Approximate values from a learned model for real and hypothetical materials:

compound  space group  system  functional  electron affinity χ [eV]
InCeSe₂  R3m, rhombohedral  (011̄2) face, from the bulk band edges  ML-r2SCAN+rVV10  3.33